Machine-learning estimates, not calculations

Task: estimate the surrogate HSE06 result for the Mg-W pair (Mg<sub>Ca</sub>–W<sub>Ca</sub>) in fluorite calcium difluoride.
Answer: complex binding energy for neutral defects (isolated defects minus complex) 0.23 eV